Neural-network predictions for materials that may not exist

At the ML-r²SCAN level, trigonal AlMo7 (P-3m1, No. 164) shows a bulk modulus B0 of 244 GPa.
According to ML-HSE, the oxygen self-interstitial in orthorhombic Ga2O4Pb (Ama2, No. 40) (remark: further charges may be stable) has a (1+/0) thermodynamic transition level above the valence band edge of 1.11 eV.